Q: What does ML-r2SCAN give for a monoclinic PuSb₃(1 0 1̄) slab (C2/m)?
A: The work function is 4.25 eV.

Task: estimate the ML-r²SCAN+rVV10 result for Ce(111) on SrMoO4(001) (scheelite structure) (remark: this method failed a lab check).
Answer: work of separation 1.67 J/m²

Task: estimate the ML-r²SCAN+rVV10 with HSE06 band edges result for LaGaO₃(110) (Pnma) on MnO₂(100) (P4₂/mnm).
Answer: valence offset (film less substrate) -0.36 eV

Task: estimate the ML-r2SCAN result for Mg5Cd (R3m).
Answer: formation energy -0.03 eV/atom